Machine-learning estimates, not calculations

We ran ML-estimated r²SCAN+rVV10 on tetragonal SmSF(001)/cubic strontium selenide (100) and found that its interfacial work of separation is 0.4 J m-2.
When cubic iridium(100)/fcc platinum(100) is calculated with ML-estimated r²SCAN+rVV10, the interfacial work of separation is 6 J m-2.
When cubic YMg(100)/orthorhombic iron diphosphide (101) is calculated with ML-estimated r²SCAN+rVV10 (remark: this method failed a lab check: work of separation), the interfacial work of separation is 3.5 J m-2.
When D8m pentavanadium trisilicide (110)/tetragonal trinickel phosphide (101) is calculated with ML-estimated r²SCAN+rVV10, the interfacial work of separation is 4.2 J m-2.